Machine-learning estimates for real and hypothetical materials (not simulated directly)

amorphous Ca2Si3 (2.236 g/cc) was studied in ML-r2SCAN+rVV10 (remark: a learned potential made the glass), where its formation energy per atom equals -0.22 eV/atom.
amorphous Si32.7Ca8.2O30.1N29 was studied in ML-r2SCAN+rVV10 (remark: a learned potential made the glass), where its formation energy per atom equals -2.08 eV/atom.
Within ML-r²SCAN, amorphous cobalt-iron-tin (52 at.% Co, 33 at.% Fe and 15 at.% Sn) (remark: a learned potential made the glass) is found to have a formation energy per atom of 0.11 eV/atom.
Within ML-r2SCAN+rVV10, amorphous Te55Zr37La8 oxide (remark: a learned potential made the glass) is found to have a formation energy per atom of -2.24 eV/atom.
Within ML-r2SCAN+rVV10, amorphous Ga34Te34Se32 (remark: a learned potential made the glass) is found to have a formation energy per atom of -0.36 eV/atom.
Within ML-r2SCAN+rVV10, amorphous Sn15.5Zn14.3Al6.4Ga3.6O60.2 (remark: a learned potential made the glass) is found to have a formation energy per atom of -1.95 eV/atom.
amorphous gallium-arsenic-selenium (7 at.% Ga, 44 at.% As and 49 at.% Se) was studied in ML-r2SCAN+rVV10 (remark: a learned potential made the glass), where its formation energy per atom equals -0.10 eV/atom.
Within ML-r2SCAN+rVV10, amorphous As52Al28Hf20 oxide (remark: a learned potential made the glass) is found to have a formation energy per atom of -2.45 eV/atom.